A fitted model's guesses for known or invented materials (not calculations):

[ML-DFT-r2SCAN] triclinic Ga5O15TlZr3 (P-1, No. 2) (remark: without LO-TO splitting): highest phonon wavenumber at q = 0 (without LO–TO splitting) = 789 cm⁻¹
[ML-r²SCANh] Na2MgV2Se6 (I-42m) (remark: without LO-TO splitting): highest phonon wavenumber at q = 0 (without LO–TO splitting) = 365 cm⁻¹